Surrogate-model predictions

The nearest-neighbour pair of As on the Si sublattice and interstitial Cr in zinc-blende SiGe in F-43m (an ordered alloy) was studied in ML-predicted HSE06, where its complex binding energy, As_Si(+1) + Cr_i(0) → As_Si–Cr_i(+1) equals 0.18 eV.
B occupying one Zn site and the Fe_In substitutional defect side by side in crystalline InGaZnO4, with Ga and Zn ordered in rows was studied in ML-predicted HSE06, where its binding energy (positive if they attract) (B_Zn(+1) + Fe_In(0) → B_Zn–Fe_In(+1)) equals 0.02 eV.